Ag, isolated Sn solute atom by ML-r2SCAN → ΔH_sol (elemental solute reference) 0.04 eV
Na3SiS3 in P2_1/c, silicon on the sulfur site (Si_S), in the growth that favours it most by ML-r²SCAN+rVV10 with HSE06 band edges (remark: further charges may be stable) → midgap formation energy 2.54 eV
amorphous Au57Sn43 oxide by ML-r2SCAN (remark: a learned potential made the glass) → static dielectric constant ε0 14.7
interface between a-Ta0.9Ge0.1O2.45 and GaN by ML-r²SCAN with hybrid band edges (remark: a learned potential made the glass; this method failed a lab check) → conduction-band offset ΔEc (barrier for electrons) 1.30 eV
ZnNiPt3O8 in R-3m, at 300 K by ML-r²SCAN+U → κL (isotopically pure) 27.6 W/m-K
junction between InxGa1−xAs (x = 0.625) and Si1−xGex (x = 0.40625), strained to In0.325Ga0.675As (110) by ML-HSE06 + SOC (remark: this method failed a lab check) → barrier height for holes going from In0.625Ga0.375As to Si0.59375Ge0.40625 -0.10 eV
ZrInGa2Pt2 in F-43m, neutral In vacancy, In-rich by ML-r2SCAN → E_f 1.67 eV
MoTaW2 in Fm-3m, (110) face by ML-r2SCAN → work function φ 4.71 eV